TiMnCoGa (Pmmm) by ML-DFT-r2SCAN -> maximum spin moment within an atomic sphere 3.08 μ_B
Li2FeF5 (C2/c) by ML-r2SCAN+U -> maximum spin moment within an atomic sphere 4.08 μ_B
CeIn2Ga3 (P6/mmm) by ML-DFT-r2SCAN -> maximum spin moment within an atomic sphere 0.93 μ_B
HfVFe2Si2O9 (C2/c) by ML-r2SCAN+U -> maximum spin moment within an atomic sphere 3.45 μ_B
BiMgVO5 (Pbam) by ML-r2SCAN+U -> maximum spin moment within an atomic sphere 0.88 μ_B
Ba8V3N8 (P1) by ML-DFT-r2SCAN -> maximum spin moment within an atomic sphere 0.34 μ_B
Ti3CoGa2 (Ima2) by ML-DFT-r2SCAN -> maximum spin moment within an atomic sphere 1.10 μ_B
Be14NiCoO16 (P4/mmm) by ML-r2SCAN+U -> maximum spin moment within an atomic sphere 2.46 μ_B
Cu2MoGe (Fmmm) by ML-DFT-r2SCAN -> maximum spin moment within an atomic sphere 0.52 μ_B
Gd2Y3Ti5O15 (Pnma) by ML-r2SCAN+U -> maximum spin moment within an atomic sphere 6.97 μ_B
Cr7FeO10F4 (P4/nmm) by ML-r2SCAN+U -> maximum spin moment within an atomic sphere 3.33 μ_B
Ca3CoAl8O16 (P-4m2) by ML-r2SCAN+U -> maximum spin moment within an atomic sphere 2.50 μ_B
Co2HfAs (Fm-3m) by ML-DFT-r2SCAN -> maximum spin moment within an atomic sphere 1.20 μ_B
Ac2Fe3GeHO9 (P2) by ML-r2SCAN+U -> maximum spin moment within an atomic sphere 3.81 μ_B
CeBiCl5F2 (I-4c2) by ML-r2SCAN+U -> maximum spin moment within an atomic sphere 0.85 μ_B
CePHf (P6_3/mmc) by ML-r2SCAN+rVV10 -> maximum spin moment within an atomic sphere 0.75 μ_B